Machine-learning estimates, not calculations

Calculations on I4/mcm TiSb2(101)/Fm-3m Al(111) with ML-r2SCAN+rVV10 yield a work of separation of 1.5 J/m².
Calculations on Pbcn Mo2C(101)/P-31m InSiTe3(0001) with ML-r2SCAN+rVV10 (remark: this method failed a lab check: work of separation) yield a work of separation of 1.9 J/m².